C12H13BrO3RuSi (P-1)
functional: ML-r2SCAN with spin–orbit coupling
valence-band spin splitting: 0.00 meV

InKCs₂F₆ (Fm-3m)
functional: ML-r2SCAN with spin–orbit coupling
valence-band spin splitting: 0.00 meV

KAs4N7 (P-1)
functional: ML-r2SCAN with spin–orbit coupling
valence-band spin splitting: 0.00 meV

ordered CaHf₀.₂₅Zr₀.₇₅O₃ (P-1)
functional: ML-r2SCAN with spin–orbit coupling
valence-band spin splitting: 0.00 meV

LuAgGe₂O₆ (C2/c)
functional: ML-r2SCAN with spin–orbit coupling
valence-band spin splitting: 0.00 meV

BeFI (Cmc2₁)
functional: ML-r2SCAN with spin–orbit coupling
valence-band spin splitting: 4.23 meV

Ga₃LuO₆ (Pca2₁)
functional: ML-r2SCAN with spin–orbit coupling
valence-band spin splitting: 1.55 meV

MgPbBr₄ (I4₁/amd)
functional: ML-r2SCAN with spin–orbit coupling
valence-band spin splitting: 0.00 meV